However they are worded, all statements below give machine-learned estimates of the named method's results, not calculations or measurements. Some random noise has been added.

We report the ML-r2SCAN+rVV10 work of separation after relaxation for Ta(110)/spinel-type MgAl2O4(001) with O at 3.1 atoms per nm² between film and substrate (remark: this method failed a lab check: a work of adhesion's change between two substrates) as about 0.97 J/m².
Checked the ML-r2SCAN relaxed work of adhesion for Mg(0001)/Ti2N(111) (anti-rutile structure) with Cr at a dose of 1.2e15 cm^-2 between film and substrate (remark: not checked against measurements) and got 2.5 J/m².
For the relaxed work of separation for Cu(111) in contact with rutile-type MgF2(110) across an interface containing 1.2e15 atoms/cm² of Cl (remark: not checked against measurements), the ML-r2SCAN value is 0.2 J/m2.
The ML-r2SCAN functional places the relaxed work of separation (cost per unit area of detaching the film, with the impurity on the more favourable face) for the TiN(001)/Hf-ended aluminium diboride-type HfB2(0001) junction incorporating Mg at 0.41 monolayer coverage (remark: not checked against measurements) at 1.5 J/m².
Question: For Au(001) on CoSi(110) (FeSi structure) with an amount of O equivalent to 1 ML where the two meet (remark: not checked against measurements), what is the relaxed adhesion energy (work per area to split the interface, minimized over which surface keeps the impurity) in ML-r2SCAN? Answer: about 0.5 J/m2.
